Properties predicted by machine learning for materials that may not exist (not simulated directly).

the Pt(111)–monolayer MoS2 interface was studied in ML-r²SCAN+rVV10 with HSE06 band edges (remark: this method failed a lab check), where its electron barrier equals 0.9 eV.